ML-r2SCAN+rVV10 predicts that C1 Mn1 N1 Se2 (C2/m) has a ρ_calc of 4.1 g/cm3. ML-r²SCAN predicts that S2 Se2 Ta2 V1 (Cm) has a ρ_calc of 8.1 g/cm3. ML-r²SCAN gives B2 Co7 Sc3 (P63/mmc) a ρ_calc of 6.6 g/cm3. ML-r2SCAN+U gives Cr1 Fe2 O10 Y3 (P21) a ρ_calc of 5.4 g/cm3. ML-r²SCAN gives C1 Hf1 Mn1 (P4/nmm) a ρ_calc of 11 g/cm3. ML-r2SCAN+rVV10 predicts that C8H8OSe2 (P-1) has a ρ_calc of 2.2 g/cm3. ML-r2SCANh gives Li2 N1 Zr3 (P4132) a ρ_calc of 5.2 g/cm3. ML-r²SCAN gives As4 Ca2 Cu3 Mg1 (P-4m2) a ρ_calc of 5.3 g/cm3. ML-r2SCAN+U gives Cu2 Li3 O16 Te4 (P1) a ρ_calc of 5.3 g/cm3. ML-vdW-DF-cx gives ZnPtSe3 (Pnma) a ρ_calc of 7.5 g/cm3. ML-r²SCAN gives Au1 Cu1 Pd3 Ru3 V1 (P4/mmm) a ρ_calc of 12 g/cm3. ML-r²SCAN predicts that KAgTa2Ge4O14 (Pc) has a ρ_calc of 5.3 g/cm3. ML-r²SCAN predicts that B4 Hf2 Sn1 Ti1 (R-3m) has a ρ_calc of 9 g/cm3. ML-r2SCAN+rVV10 predicts that C6 Sn1 W3 Zr1 (P-3m1) has a ρ_calc of 11 g/cm3. ML-r²SCAN gives NaNpSbO6 (P312) a ρ_calc of 6.1 g/cm3. ML-r2SCAN+U predicts that F5 Ni1 W1 (C2/c) has a ρ_calc of 5.8 g/cm3.